Machine-learning estimates, not calculations

## R-3c Zr3O(11-23) grown on Pm-3m SrTl(110)
ML-estimated r2SCAN+rVV10 results
work of separation (WoS): 1.97 J/m^2

## P-3m1 CaMg2N2(0001) grown on I4_1/amd YPO4(100)
ML-estimated r2SCAN+rVV10 results
work of separation (WoS): 1.03 J/m^2

## P-42_1m BaS3(100) grown on R-3m CaGa2As2(11-20)
ML-estimated r2SCAN+rVV10 results
work of separation (WoS): 0.91 J/m^2

## I-42d CuInSe2(101) grown on C2/m BiSe2(100)
ML-estimated r2SCAN+rVV10 results
work of separation (WoS): 0.61 J/m^2

## Im-3m Nb(110) grown on Fd-3m LaRu2(110)
ML-estimated r2SCAN+rVV10 results
work of separation (WoS): 4.26 J/m^2

## Pm-3m ZrRu(100) grown on I4/mcm Ir3Si(001)
ML-estimated r2SCAN+rVV10 results
work of separation (WoS): 5.51 J/m^2

## Cd(0001) in contact with ζ-Fe2N-type V2C(110)
ML-estimated r2SCAN+rVV10 results
remark: this method has passed no lab check, and failed one on pairs that react
interfacial cleavage energy: 2.27 J/m^2

## Fm-3m ScB12(111) grown on Fm-3m Co2FeSi(111)
ML-estimated r2SCAN+rVV10 results
work of separation (WoS): 5.62 J/m^2

## P6_3/mmc Hf(0001) grown on R3m NiS(11-20)
ML-estimated r2SCAN+rVV10 results
work of separation (WoS): 3.81 J/m^2

## P6/mmm ZrB2(11-20) on P42/mnm RuO2(101)
ML-estimated r2SCAN+rVV10 results
work of separation (WoS): 3.91 J/m^2

## Pbcn FeAl3Si2(110) on Fm-3m SrCl2(111)
ML-estimated r2SCAN+rVV10 results
remark: this method failed a lab check: work of separation
work of separation (WoS): 0.43 J/m^2

## Pm-3m ScAl3(100) on F-43m ZnSe(110)
ML-estimated r2SCAN+rVV10 results
remark: this method failed a lab check: work of separation
work of separation (WoS): 1.06 J/m^2